Surrogate-model predictions for real and hypothetical materials (not simulated directly):

compound & symmetry & theory & interband ε2 at 1.5 eV \\
\hline
Pd6PaLi & #123 & ML-r²SCAN & 18.1 \\